La$_2$Zn$_3$Sn$_3$ (Pmmm); ML-r2SCAN meta-GGA; ρλ along the worst axis 17.2 ×10⁻¹⁶ Ω m²
Sc9Ti2NbAs6Pd2 (Pmm2); ML-r2SCAN meta-GGA; ρλ along the worst axis 84 ×10⁻¹⁶ Ω m²
Ba$_4$AlGe$_3$ (Pmm2); ML-r2SCAN meta-GGA; ρλ along the worst axis 387 ×10⁻¹⁶ Ω m²
Mg8Cu2Ge (C2/m); ML-r2SCAN meta-GGA; ρλ along the worst axis 18.9 ×10⁻¹⁶ Ω m²
Pt2ZnGa2 (P-3m1); ML-r2SCAN meta-GGA; ρλ along the worst axis 14.4 ×10⁻¹⁶ Ω m²
BaCo$_9$Pd$_4$ (I4/mcm); ML-r2SCAN meta-GGA; ρλ along the worst axis 20.8 ×10⁻¹⁶ Ω m²
YFe$_4$O$_{12}$ (I4mm); ML-r2SCAN+U; ρλ along the worst axis 218 ×10⁻¹⁶ Ω m²
Ga$_2$B (P2/m); ML-r2SCAN meta-GGA; ρλ along the worst axis 24.7 ×10⁻¹⁶ Ω m²